crystal, symmetry, case, theory, remark, result
amorphous Nb69Ta26Ti5 oxide, -, -, ML-r²SCAN+rVV10, a learned potential made the glass, ρ 4.95 g/cm³
amorphous Si52Al25Ge18W5 oxide, -, -, ML-r2SCAN, a learned potential made the glass, static dielectric constant 4.97
rhombohedral actinium molybdenum oxide Ac6MoO12, "R-3, No. 148", -, ML-HSE06, -, high-frequency dielectric constant 4.13
orthorhombic Ca3Pr9Te8Se4, "Pmmm, No. 47", -, ML-r²SCAN+rVV10, -, rigidity modulus 31.2 GPa
orthorhombic manganese tungsten oxide MnWO4, "Pnna, No. 52", "paired Mn-on-W and W-on-Mn antisites, charge: 0", ML-r2SCAN, -, energy cost of swapping two nearby atoms 2.62 eV
orthorhombic zinc scandium chromium oxide ZnSc2CrO6, "Ibca, No. 73", -, ML-r²SCAN+U, -, formation energy -2.89 eV per atom
rhombohedral lithium nickel oxide LiNi12O13, "R-3m, No. 166", (10-10) facet, ML-r2SCAN, -, E_vac − EF 4.93 eV
non-crystalline (La2O3)0.459(ZrO2)0.496(Ta2O5)0.045, -, -, ML-r²SCAN+rVV10, a learned potential made the glass, Young modulus 95 GPa
monoclinic Cs2CoRhBr4Cl2, "P2_1/m, No. 11", -, ML-r²SCAN+rVV10, -, mh* 5.8 m_e
YAlTeO6, P312, temperature: 300, ML-r2SCAN, -, "isotropic average of the lattice thermal conductivity tensor at 300 K without isotopic disorder (phonon Boltzmann equation, r2SCAN meta-GGA) 13.3 W/(m K)"
tetragonal Lu2OsIn intermetallic, "P4/mmm, No. 123", (001) facet, ML-r2SCAN, -, E_surf 1.17 J/m2
"aluminum phosphide–Ga0.5625Al0.4375As heterointerface, strained to GaAs (001)", -, -, ML-HSE06 + SOC, this method failed a lab check, CBO (Al0.4375Ga0.5625As − AlP) 0.71 eV
hexagonal Ba6Te4Pd3Au3, "P6_3/mcm, No. 193", -, ML-r2SCAN, -, intraband plasma frequency 1.86 eV
La5Hf2As6CS, P-3m1, "neutral Hf vacancy, Hf-rich", ML-r²SCAN+rVV10, -, defect formation enthalpy ΔHf 5.27 eV
SrLa4ON4, I4/m, -, ML-HSE06, -, predicted Eg 1.21 eV
monoclinic magnesium zinc cadmium oxide Mg3Zn3Cd2O8, "C2, No. 5", "magnesium vacancy migration, ion charge: 2, path: the easiest", ML-HSE06 on a learned potential's paths, -, barrier height for migration 1.70 eV
crystalline Ta3HfC4 on hafnium silicate, -, -, ML-r2SCAN, a learned potential made the glass; this method failed a lab check, WF_eff 4.23 eV
non-crystalline Ge8As24Sb14Se54, -, -, ML-r²SCAN+rVV10, a learned potential made the glass, formation energy -0.10 eV per atom
rhodium(111) on top of calcium metaantimonate (10-11), -, -, ML-r²SCAN+rVV10, this method failed a lab check, interface separation energy 1.64 J/m2
non-crystalline (Nb2O5)0.439(HfO2)0.561, -, -, ML-r²SCAN+rVV10, a learned potential made the glass, Young modulus 91 GPa
monoclinic Li4SiB2, "P2/c, No. 13", -, ML-r2SCAN, -, predicted Eg 0.00 eV
monoclinic RbGeH3, "P2_1/m, No. 11", (10-3) facet, ML-r²SCAN+rVV10, -, E_surf 0.21 J/m2
Mg2TaTi2PtN6, P4/mmm, -, ML-rev-vdW-DF2, -, predicted Eg 0.00 eV
C18H16N2O6, P-1, -, ML-r²SCAN+rVV10, -, rigidity modulus 6.5 GPa
Ag8OF6, R-3, -, ML-r2SCAN, -, bulk modulus B0 73 GPa
tetragonal Ti3NbGa2 intermetallic, "P4/mmm, No. 123", (103) facet, ML-r2SCAN, -, E_surf 1.97 J/m2
InGa3As4, P-43m, As on In's site, ML-r²SCAN with HSE06 band edges, further charges may be stable, (+1/0) CTL above the VBM 0.82 eV
tetragonal In2Te2Se, "I4_1md, No. 109", -, ML-r²SCAN and r²SCAN+rVV10, -, high-frequency dielectric constant 6.08
rhodium(111) contact to single-layer gallium telluride, -, -, ML-r²SCAN+rVV10, -, energy per unit area to separate the interface into unrelaxed slabs 1.46 J/m2
orthorhombic CoIn intermetallic, "Pbcm, No. 57", (001) facet, ML-r2SCAN, -, E_vac − EF 4.26 eV
hexagonal MoNaAsS, "P6_3mc, No. 186", -, ML-r2SCAN, -, rigidity modulus 47.3 GPa
zirconium silicon selenide contact to single-layer MoSSe (S side down), -, -, ML-r²SCAN+rVV10, -, energy per unit area to separate the interface into unrelaxed slabs 0.30 J/m2